About these data: all values are estimated by a machine-learned model of the named method and are neither calculated nor measured. Some random noise has been added.

Modelling a single vacancy in Si (Fd-3m) after capturing the Ru interstitial with ML-HSE06, one finds that the pairing energy (isolated neutral defects minus neutral pair, positive if bound) is about 3.5 eV.
The ML-HSE06 result for the pair binding strength (energy by which the neutral pair lies below its separate neutral constituents) of a single Mn interstitial with one Co atom in an interstitial position as its nearest neighbour in germanium is 1.3 eV.
The ML-HSE06 number for the neutral-interstitial binding energy of a complex of one vacancy and four C on adjoining lattice sites in germanium with Cr at an interstitial site attached is about 3.7 eV.
The table lists the ML-HSE06 neutral complex binding energy for substitutional Ga on the Ge site next to Cu at a site normally held by Ge in SiGe, ordered as zinc blende (the real alloy is random) as 0.30 eV.
In ML-HSE06, the pair binding energy associated with Si (Fd-3m) with Cr substituting for Si sitting right next to a single Mg atom replacing Si (remark: all defects neutral) is 1.57 eV.
Within ML-HSE06, the binding energy for Cl occupying one Si site immediately neighbouring Cd substituting for Si in silicon (remark: all defects neutral) comes to 2.5 eV.
If ML-HSE06 is used for Zr at a site normally held by Si and F substituting for Si in adjacent positions in the silicon lattice (remark: all defects neutral), the resulting binding energy is 3.0 eV.
Based on ML-HSE06, the neutral binding energy (referenced to the two isolated neutral defects, positive if pairing is favoured) for Zn on a host lattice site and interstitial B in adjacent positions in the germanium lattice is estimated at about 1.54 eV.
Q: What is the ML-HSE06 pair binding strength (energy by which the neutral pair lies below its separate neutral constituents) for an extra Pt atom between lattice sites immediately neighbouring a substitutional Pd atom in silicon? A: about 1.7 eV.
As for a single Ga atom replacing Si immediately neighbouring interstitial W in Si, the complex binding energy (sum of the two neutral formation energies minus that of the neutral pair) with ML-HSE06 comes out at about 1.7 eV.
Our ML-HSE06 estimate of the trap binding energy (last interstitial only, all species neutral, positive if trapped) for an extra Ru atom between lattice sites held at a complex of one vacancy and two B on adjoining lattice sites in silicon is 4.1 eV.
For the binding energy (energy released when two neutral defects form a neutral pair) of the first-neighbour pair formed by the P-on-Ge substitution and a single Na interstitial in SiGe (F-43m), ML-HSE06 yields about 0.50 eV.
Going by ML-HSE06, the neutral-pair binding energy for a complex of interstitial W and substitutional Cr at nearest-neighbour separation in Ge should be 2.34 eV.
Based on ML-HSE06, the defect binding energy (pair and separate parts all uncharged, positive means bound) for substitutional Sc on the Ge site directly beside the V_Ge defect in SiGe, ordered as zinc blende (the real alloy is random) is estimated at about 2.9 eV.
ML-HSE06 puts the binding energy (energy released when two neutral defects form a neutral pair) for Bi occupying one Si site next to the W_Si substitutional defect in SiGe at 1.3 eV.
